A fitted model's guesses for known or invented materials.

With ML-r2SCAN, we obtain for a (101)-oriented surface of Ti4NbMoO2N2 in Pmma a WF of 3.38 eV.
With ML-r2SCAN+U, with HSE06's ε∞, we obtain for LiCr(TeO3)2 in P3 a total (electronic + ionic) dielectric constant of 9.9.
With ML-r2SCAN+U+rVV10, we obtain for a (010)-oriented surface of Mg14CoFeO16 in Pmmm an ionization potential of 3.17 eV.
With ML-r2SCAN+U, we obtain for La4Cu3O9 in Pnma an estimated energy gap of 1.48 eV.
With ML-r2SCAN, we obtain for the interface between crystalline AlMo and ZrO2, with 2 interfacial O atoms per nm² (remark: a learned potential made the glass) an unrelaxed W_sep of 2.95 J/m².
With ML-r2SCAN+rVV10, we obtain for amorphous Hf84Si11Ca5 oxide (remark: a learned potential made the glass) a tensile modulus of 136 GPa.
With ML-r2SCAN, we obtain for CuGa4 in Ccce a modulus of rigidity of 22.8 GPa.
With ML-HSE06, we obtain for paraelectric RbH2PO4 in I-42d a high-frequency dielectric constant of 2.19.
Calculations on H9C7N2 in I-4 with ML-r2SCAN yield a high-frequency dielectric constant of 2.73.
Calculations on a TiCu2Al contact on Ge(001) with ML-r2SCAN with HSE06 band edges (remark: this method failed a lab check) yield an n-type Schottky barrier of 0.37 eV.
Calculations on CsRb2RuF6 in C2/m with ML-HSE06 yield a high-frequency dielectric constant of 2.18.
Calculations on LiNbO3(11−20) (lithium niobate type) with a Pt(111) overlayer with ML-r2SCAN+rVV10 with HSE06 band edges yield an n-type Schottky barrier of 1.52 eV.
With ML-HSE06 + spin-orbit coupling, we obtain for Si0.15625Ge0.71875Sn0.125/Si0.59375Ge0.28125Sn0.125 on Sn0.125Ge0.875(001) (remark: this method failed a lab check) a barrier height for holes going from Si0.15625Ge0.71875Sn0.125 to Si0.59375Ge0.28125Sn0.125 of 0.23 eV.
With ML-RPBE, we obtain for a (001)-oriented surface of TiNi in Cmcm a RPBE ΔE_ads(*C) of 1.58 eV.
With an ML model of the study of a defect (r2SCAN, against HSE06's band edges), we obtain for the nitrogen interstitial in BaTeO3 in R3m (remark: further charges may be stable) a ΔEf of the defect at midgap under optimal growth conditions for its formation of 4.20 eV.
With ML-r2SCAN, we obtain for Y3LiIr2 in Cmmm a modulus of rigidity of 35.0 GPa.